Output of a DFT surrogate (not simulated directly).

[ML-HSE] AlAs2CuK2(211) slab in Ibam, from the bulk band edges: ionization potential = 3.40 eV